Li2CdBr4 (I4/mmm) by ML-r2SCAN+rVV10 -> energy distance from the lowest conduction band to the next 2.16 eV
Ni3ZrO5 (Pca21) by ML-r2SCAN shifted to the HSE06 gap -> direct optical absorption onset E_onset at 1 μm⁻¹ 4.02 eV
VSi3C4 (Fm-3m), neutral C vacancy by ML-r2SCAN -> ΔM_tot per vacancy 0.027 Bohr magnetons
Co3NiGe4Bi3SbAu4 (P3m1) by ML-r2SCAN -> net spin moment 0.001 μB per atom
LiB9N (R-3m) by ML-r2SCAN -> optical reflectivity at photon energies below Eg 0.187
B2AsP (P-4m2) by ML-HSE06 -> atomic volume 12.6 Å³/atom
SmBi2Te4Cl (P4/mmm) by ML-r2SCAN -> Frohlich coupling strength for holes 0.87
ordered Ti0.5Hf0.5ZnN2 (Pmn21) by ML-r2SCAN shifted to the HSE06 gap -> Δn at 589 nm 0.107
CdBe3Se4 (P-43m), at 300 kelvin by ML-r2SCAN -> median relaxation time of heat-carrying phonons 36.5 ps
La5Cu4Rh (P4/mmm) by ML-r2SCAN -> (ρλ)_max (worst transport axis) 18.7 ×10⁻¹⁶ Ω m²
BiInO3 (R3m) by ML-PBEsol+U -> largest electromechanical coupling k_t² 27.03 %
K3NaMg3H10 (Pnma) by ML-r2SCAN shifted to the HSE06 gap -> Δn at 589 nm 0.0090
ordered SrSc2TiSe4.5S1.5 (Pnma) by ML-HSE06 -> estimated band gap including spin-orbit coupling 1.30 eV
Pd2AuSr (P4/mmm) by ML-r2SCAN -> resistivity–mean free path product along the best axis 16.3 ×10⁻¹⁶ Ω m²
LaMgRu2 (P4/mmm) by ML-r2SCAN -> interband contribution to ε2 at 3 eV 13.3
amorphous Ta85Ge8Al7 oxide by ML-r2SCAN with HSE06's shift (remark: a learned potential made the glass; this method failed a lab check) -> refractive index at a wavelength of 633 nm 2.038
Sc5NGa4 (I4/m) by ML-r2SCAN -> interband contribution to ε2 at 1.25 eV 27.6
C9H27Si4 (R-3) by ML-r2SCAN+rVV10 shifted to the HSE06 gap -> n(E ⊥ c) at 589 nm 1.65
Cu4ScO8 (P-1) by ML-r2SCAN+U -> logarithmic derivative of the magnetic moment with respect to volume 0.18
PtMgZnSi2 (I-4m2) by ML-r2SCAN -> A^U 0.81
ordered ScCo2Ga0.5Al0.5 (P-3m1) by ML-r2SCAN -> C_abs/V of a small sphere in water (400–700 nm) 16.6 μm²/μm³
Cu2NbF8 (P-42m) by ML-r2SCAN+U -> P(EF) -100 %
Fm-3m HfN(100) on P6/mmm MgB2(0001) by ML-r2SCAN+rVV10 -> contact potential difference (CPD) -3.48 eV
LiSmCoWO6 (P21) by ML-r2SCAN+U -> m*_DOS (electrons) 9.9 m0